# Estimates from a network trained on simulations for materials that may not exist (not first-principles results)

Compound	Space group	Method	Hole effective mass along [001] [m0]
monoclinic BiMgO2F	P21/m, No. 11	ML-r2SCAN	2.30
monoclinic Ca3Al4B2Se12	Pm, No. 6	ML-r²SCAN+rVV10	1.95
monoclinic RbAgUSe3	P21/m, No. 11	ML-r²SCAN+rVV10	3.8
tetragonal Li3VMo2H9S6O8	P-421c, No. 114	ML-r²SCAN+rVV10	13.6
tetragonal CaCuSr14O16	P4/mmm, No. 123	ML-r2SCAN	4.4
orthorhombic NaMgCl3	Pnma, No. 62	ML-r2SCAN	5.5
tetragonal NaBr3O8	P-4, No. 81	ML-r2SCAN	8.3
tetragonal LiBaAcCl6	P-421m, No. 113	ML-r²SCAN+rVV10	4.2
Al4CuAgS7	P3m1	ML-r2SCAN	10.4
orthorhombic Mn3TlP2O10	Pnma, No. 62	ML-r²SCAN+U	8.2
rhombohedral FrTl(SeO4)2	R-3, No. 148	ML-r2SCAN	7.1
orthorhombic LaTeBr	Pnma, No. 62	ML-r²SCAN+rVV10	0.99